| formula | space group | theory | longitudinal sound velocity vL [km/s] |
|---|---|---|---|
| Zr4Rh7Ge6 | #36 | ML-r²SCAN | 5.71 |